monoclinic LiNaHgGeS₄ in Pc; ML-DFT-r2SCAN; ΔHf -0.8 eV/atom
Cu₂O(111) (Pn3̄m)/SrO(100) (Fm3̄m) interface; ML-r²SCAN+rVV10 with HSE06 band edges; valence band offset (Cu₂O relative to SrO) 1.5 eV
orthorhombic La₂Pd₃Ge₃ in Pmmn, (010) surface plane; ML-DFT-r2SCAN; Ead of H using r²SCAN -0.4 eV
TiSe₂/single-layer MoSi₂N₄ contact; ML-r²SCAN+rVV10 with HSE06 band edges (remark: this method failed a lab check); barrier height ΦBn 1.8 eV
rhombohedral YMg₃Sc₃Al₈Ni in R3̄m; ML-DFT-r2SCAN; free-carrier plasma frequency 3.3 eV
orthorhombic Be₂Al₄Ga₄P₄SeS₇ in Pmmn, at 300 K; ML-r²SCAN+rVV10; phonon thermal conductivity of the isotopically pure crystal 19 W/m-K
monoclinic La₄SiPSe₂ in P2/m; ML-DFT-HSE06; estimated E_gap 0.0 eV
amorphous Fe₄₇Co₄₅Nb₈; ML-DFT-r2SCAN (remark: a learned potential made the glass); ρ 8.3 g/cm3
orthorhombic GePb₂Cl₁₂ in F222; ML-r²SCAN+rVV10; electron band mass 1.0 m₀
Gd₂O₃(110) (Ia3̄) covered by RbLaSe₂(101̄4) (R3̄m); ML-r²SCAN+rVV10 (remark: this method failed a lab check); work of separation 0.9 J/m^2
Sc₃InN(110) (Pm3̄m)/GeTe(110) (Fm3̄m) contact, fit 4; ML-r²SCAN+rVV10 with HSE06 band edges (remark: this method failed a lab check); barrier height ΦBn 0.3 eV
In₀.₂₅Al₀.₇₅As₀.₈₁₂₅P₀.₁₈₇₅/ZnS₀.₃₁₂₅Se₀.₅Te₀.₁₈₇₅ heterostructure on a (001) GaAs substrate; ML-HSE06 + spin-orbit coupling (remark: this method failed a lab check); conduction band offset (ZnS₀.₃₁₂₅Se₀.₅Te₀.₁₈₇₅ relative to In₀.₂₅Al₀.₇₅As₀.₈₁₂₅P₀.₁₈₇₅) -0.1 eV
Ga₀.₁₈₇₅Al₀.₈₁₂₅As/Al₀.₇₅In₀.₂₅As heterostructure on a (110) GaAs substrate; ML-HSE06 + spin-orbit coupling (remark: this method failed a lab check); valence band offset (Al₀.₈₁₂₅Ga₀.₁₈₇₅As relative to In₀.₂₅Al₀.₇₅As) -0.2 eV
Rh3Zn2Ga in Cmmm, Ga migration by the interstitial mechanism, path: the easiest; ML-r²SCAN on a learned potential's paths; activation barrier for hopping 0.6 eV
A-site-ordered perovskite SrCu₃Sn₄O₁₂; ML-r²SCAN and HSE06; static dielectric constant κ 13
amorphous PbO-SiO₂-WO₃-La₂O₃ (molar ratio 76.7:12.4:7.3:3.6); ML-r²SCAN+rVV10 (remark: a learned potential made the glass); elastic modulus 34 GPa